These calculated values have been blurred a little, so none is exact.

With exchange and correlation described by approximate r²SCAN (Ansatz, on VASP's structure, k points: 4), the change in electron Schottky barrier height for a substitutional tin impurity at the Si0.5Ge0.5/amorphous Ti0.33(Si,Ge)0.67 junction (sample 4, atomic plane 2, germanium site 4, adjacent to 1 titanium, 3 germanium and 1 silicon atoms) is 0.00 eV.
Property: change in electron Schottky barrier height; system: substitutional B on Si site 4 of plane 4, with 4 Si nearest neighbors, in sample 4 of an amorphous Ti0.33Si0.67 contact to Si; approximate HSE06+SOC value: 0.98 eV.
The approximate r²SCAN (VASP, unrelaxed, k points: 4) prediction for the change in electron Schottky barrier height of P in a void of the film (site 3, with 1 Ti and 4 Si as neighbours) at a contact of amorphous Ti0.50Si0.50 on Si, sample 6 is -0.15 eV.
For B for Si in the film (site 7, with 6 Ti and 2 Si as neighbours) at a contact of amorphous Ti0.50Si0.50 on Si, sample 8, the change in electron Schottky barrier height at the approximate r²SCAN (VASP, relaxed) level of theory is about 0.01 eV.
In the approximate r²SCAN (VASP, relaxed, k points: 4) description of B_Si at the a-Ti0.50Si0.50/Si contact (sample 16, plane 2, site 2, neighbours: 1 Ti, 3 Si), the change in electron Schottky barrier height is about 0.17 eV.
Within the approximate r²SCAN (VASP, relaxed) approximation, the change in electron Schottky barrier height for Se substituting for Si in the amorphous Ti0.50(Si,Ge)0.50 film of a contact to Si0.5Ge0.5 (sample 4, site 2, 5 Ti and 2 Si neighbors) takes the value about 0.07 eV.
Result for Ga for Ge in plane 1 (site 7, with 3 Ti, 2 Ge and 1 Si as neighbours) at a contact of amorphous Ti0.50(Si,Ge)0.50 on Si0.5Ge0.5, wide sample 3, approximate HSE06+SOC level, change in electron Schottky barrier height: 0.09 eV.
Approximate HSE06+SOC puts the change in electron Schottky barrier height for substitutional Se on Si site 1 of plane 1, with 4 Si nearest neighbors, in sample 3 of an amorphous Ni0.50Si0.50 contact to Si at about -0.8 eV.
Approximate HSE06+SOC predicts the change in electron Schottky barrier height for Sb_Ge on the film side of the a-Ti0.50(Si,Ge)0.50/Si0.5Ge0.5 interface (site 6, coordinated by 5 Ti and 2 Si, sample 6) to be about 0.0 eV.
With the approximate HSE06+SOC functional, the change in electron Schottky barrier height for Se substituting for Si in the film (site 1, 2 Ti and 4 Si neighbors) of the amorphous Ti0.50Si0.50/Si contact (wide sample 4) works out to 0.2 eV.
The predicted change in electron Schottky barrier height for Ga substituting for Si on the film side of the interface between Si and amorphous Ti0.50Si0.50 (sample 15, site 4, coordinated by 6 Ti and 2 Si), using approximate r²SCAN (Ansatz, on VASP's structure), is about -0.11 eV.
The approximate r²SCAN (VASP, relaxed, force limit: 0.01, spin orbit: False) change in electron Schottky barrier height for substitutional In on Si site 1 of plane 5, with 4 Si nearest neighbors, in sample 10 of an amorphous Ti0.50Si0.50 contact to Si is about 0.9 eV.
For P substituting for Si on the film side of the interface between Si and amorphous Ni0.50Si0.50 (sample 3, site 1, coordinated by 1 Ni and 3 Si), the approximate r²SCAN (Ansatz, on VASP's structure, k points: 4) change in electron Schottky barrier height is about -0.1 eV.
Our approximate r²SCAN (VASP, relaxed) estimate of the change in electron Schottky barrier height for Al for Ge in plane 1 (site 4, with 2 Ni and 2 Ge as neighbours) at a contact of amorphous Ni0.50Ge0.50 on Ge, sample 3 is 0.23 eV.
